{"formula": "(110)-oriented MgBe2Sn3As6 surface", "sg": "No. 122", "xc": "ML-r²SCAN+rVV10", "ionization potential (IP) [eV]": 5.26}